NaTmSe2 (R-3m), (10-14) surface, from the bulk band edges
functional: ML-HSE06
remark: 4f levels left out
ionization potential: 5.5 eV

CsPb4O4Cl (P4/n)
functional: ML-r2SCAN and r2SCAN+rVV10
static permittivity: 11

Cu2MnSi (P4/mmm)
functional: ML-HSE06
estimated band gap: 0.0 eV

film of SiC(110) (F-43m) on cubic CdS(110)
functional: ML-r2SCAN+rVV10 with HSE06 band edges
valence offset (film less substrate): 0.4 eV

Na2InF5 (Cmcm)
functional: ML-r²SCAN
remark: without LO-TO splitting
top optical phonon: 533 cm⁻¹

Mg2Si2AsP3 (C2)
functional: ML-HSE06
electronic permittivity: 7.8

Li2Zr(IO3)6 (P3), interstitial Zr
functional: ML-r2SCAN with HSE06 band edges
remark: further charges may be stable
transition level above valence band (+1/0): 2.9 eV

Cu2MgSiTe3S (Cm), (110) surface
functional: ML-r²SCAN
surface energy: 0.4 J/m²